| Crystal | Symmetry | Functional | Result |
|---|---|---|---|
| Al$_{2}$Zr$_{5}$AsN(10-1) | C2/c | ML-r2SCAN | electron work function 3.69 eV |
| V$_{2}$SmK$_{2}$RbO$_{8}$ | P-3m1 | ML-r2SCAN | effective mass of a hole (m*$_{h}$) 4.2 m0 |